compound, symmetry, functional, hole eff. mass [mₑ]
actinium aluminum selenide AcAlSe3, "Pna2_1, No. 33", ML-r²SCAN, 1.70